Learned estimates of DFT results for known or invented materials.

compound, space group, method, remark, result
CuSi4Ge3Pt6, #147, ML-r2SCAN meta-GGA, -, formation energy -0.51 eV/atom
MgNiSi2(041), #63, an ML model of the study of adsorption in HSE06+D4 (starting from r2SCAN+rVV10's structures), -, adsorption energy of H by HSE06+D4 -0.46 eV
SnP2O4, #35, ML-r2SCAN meta-GGA, -, mean electron effective mass 1.05 m_e
Co(0001)/LaB6(111), -, ML-r2SCAN+rVV10, this method failed a lab check, work of separation 2.64 J/m²